Machine-learning estimates, not calculations

{"compound": "Zn(0001)/TiAl-terminated Ti₃AlN(111) (antiperovskite type) stack", "method": "estimated r²SCAN+rVV10", "remark": "this method has passed no lab check, and failed one on pairs that react", "work of separation [J/m²]": 2.78}
{"compound": "P63/mmc Ti2AlN(0001) on Pm-3n Mo3Ga(110)", "method": "estimated r²SCAN+rVV10", "work of separation [J/m²]": 4.75}